This document contains no calculations or measurements, only machine-learned estimates of what each named method would give. Some random noise has been added.

According to estimated r²SCAN, the energy of segregation (dopant at the optimal interface site minus dopant in the semiconductor) for an interface between Hf4CuSi4 and Si(110) containing an interstitial iron atom (remark: an idealized interface) equals -2.85 eV.
For a system consisting of the nearest-neighbour pair of fluorine on the Se sublattice and the Se vacancy in single-layer WSe2, the estimated HSE06 defect binding energy (pair and separate parts all uncharged, positive means bound) is about 0.7 eV.
Method: estimated r²SCAN; property: best-site segregation energy; structure: the tungsten interstitial at the interface between Pb and SiGe(110) (remark: an idealized interface); value: -0.9 eV.
For the complex binding energy (neutral pair from neutral constituents, positive means attraction) of a Se-on-O substitution next to an interstitial W atom in ceria (CeO2), estimated HSE06 yields about 0.0 eV.
The entry for an added niobium atom on top of the layer next to the strontium-on-W substitution in single-layer WS2 records the estimated HSE06 neutral-pair binding energy as about 6.40 eV.
Question: For interstitial copper trapped by the AsV cluster in diamond-cubic Ge (Fd-3m) (remark: all defects neutral), what is the interstitial trapping energy in estimated HSE06? Answer: about 3.5 eV.
The estimated HSE06 functional places the total binding energy (fully separated minus clustered, neutral charge states throughout) for a vacancy whose nearest neighbours include one Sn and three C in Si-I at about 2.32 eV.
